ML-r2SCAN meta-GGA gives the (11-2) face of triclinic Sc2Fe2GePd14 (P-1) a work function of 4.63 eV.
ML-r2SCAN meta-GGA gives the (112) face of orthorhombic NbZnNiPt2W (Pbcm) a work function of 4.81 eV.